Output of a DFT surrogate for real and hypothetical materials (not simulated directly)

1. I4/mmm TiGa3(001) on I4/mmm Y2BiO2(001): ML-r²SCAN+rVV10 closest atomic contact across the interface 2.9 Å
2. Sb2PS2 [C2/m], N on S's site: ML-DFT-HSE06 (remark: further charges may be stable) acceptor level (0/-1) below Ec 0.8 eV
3. Sc₂Rh₆ZnSn [C2/m]: ML-DFT-r2SCAN spin-orbit-corrected cohesive energy E_coh 5.1 eV atom⁻¹
4. CaRu(BO₃)₂ [R3̄]: ML-r²SCAN+U molecular-field ordering temperature 24 K
5. Na₃LaMo₄O₁₂ [Im3̄]: ML-DFT-r2SCAN paramagnetic Curie–Weiss temperature 69 K
6. Yb2ZnSi3 [Fmmm]: ML-DFT-r2SCAN largest principal value of ωp 3.1 eV
7. La₆PdCu [I4/mmm]: ML-DFT-r2SCAN DOS at EF 1.0 per eV per atom
8. Y₆PTe₅ [C2/m]: ML-r²SCAN+rVV10 C44 54 GPa
9. Sc₁₆W₇O₄₆ [C2/m]: ML-r²SCAN+U Pugh ratio (K/G) 2.2
10. C₁₃H₁₀O₄Se₂ [P2₁/m]: ML-r²SCAN+rVV10 energy spacing of the two uppermost valence bands 0.01 eV
11. BaSr₂(AsO₄)₂ [P2₁/c]: ML-r²SCAN shifted to the HSE06 gap absorption coefficient at 589 nm from direct transitions 0 per μm
12. Cs₂VFe₄As₃ [P3̄1m]: ML-r²SCAN+rVV10 spin polarization of the current 17 %
13. InₓGa₁₋ₓP (x = 0.3125)/In₀.₅₆₂₅Al₀.₀₆₂₅Ga₀.₃₇₅P interface, coherently strained to (110)-oriented GaAs: ML-HSE06 + SOC predicted bandgap of In₀.₅₆₂₅Al₀.₀₆₂₅Ga₀.₃₇₅P 1.9 eV
14. a-Ta₀.₅₁Bi₀.₄₅Na₀.₀₄O₁.₉₇: ML-r²SCAN+rVV10 (remark: a learned potential made the glass) average bond length d_avg 2.15 Å
15. Zn₄Pd₅Ag [P4/mmm]: ML-DFT-r2SCAN imaginary part of the interband dielectric function at 2 eV 12
16. beta-potassium bismuth sulfide: ML-r²SCAN shifted to the HSE06 gap + SOC refractive index at 589 nm (E ⊥ c) 3.7
17. HfMo2O6 [Cm]: ML-r²SCAN+U and HSE06 largest longitudinal piezoelectric voltage constant 24 mV m/N
18. Rh₃Ga₃Ge₄ [Im3̄m]: ML-DFT-r2SCAN unscreened plasma energy of the conduction electrons 3.7 eV
19. BaZnB₂O₅ [C2], at 300 K: ML-DFT-r2SCAN frequency at 90% cumulative lattice thermal conductivity 117 cm-1
20. Yb3Sc4GeSbSe8 [P2/m]: ML-DFT-r2SCAN C11 113 GPa
21. Ba₈Ni₂Cu [C2/m]: ML-DFT-r2SCAN interband ε2 averaged over 800–2500 nm 26
22. SrSc₂Te₄ [Pnma]: ML-r²SCAN+rVV10 shifted to the HSE06 gap long-wavelength birefringence 0.11
23. Gd₂O₂S (GOS) [P3̄m1]: ML-DFT-r2SCAN average acoustic velocity 3.4 km s⁻¹
24. Mg₆Ti₂Mn₄Ge₅Pt₃ [Cmcm]: ML-DFT-r2SCAN √⟨v_F²⟩ 2.9 ×10⁵ m/s